Surrogate-model predictions

At the ML-estimated r2SCAN+rVV10 level, Pm-3m HfRu(100) on P4/nmm LaOF(001) (remark: this method failed a lab check: work of separation) shows a work of separation of 1.61 J m-2. According to ML-estimated r2SCAN+rVV10, P63/mmc Ta3AlC2(0001) on I4/mmm Pt2Si(101) has a work of separation of 4.18 J m-2. According to ML-estimated r2SCAN+rVV10, Pnnm Ti2Se(100) on P42/mmc PtS(101) (remark: this method failed a lab check: work of separation) has a work of separation of 3.07 J m-2. According to ML-estimated r2SCAN+rVV10, fcc Au(100)/rhombohedral CuAlO₂(011̄2) (remark: this method failed a lab check: work of separation) has a work of separation of 1.05 J m-2. According to ML-estimated r2SCAN+rVV10, tetragonal CuBSe₂(103)/rhombohedral Sr₃P₂O₈(0001) has a work of separation of 0.56 J m-2. At the ML-estimated r2SCAN+rVV10 level, cubic LuRh₂(100)/cubic TiRu(111) shows a work of separation of 4.33 J m-2. According to ML-estimated r2SCAN+rVV10, orthorhombic HfSi₂(010)/fcc Cu(110) has a work of separation of 3.93 J m-2. According to ML-estimated r2SCAN+rVV10, P63/mmc Ti2AlN(10-10) on P4/mmm NbRu(110) has a work of separation of 2.62 J m-2.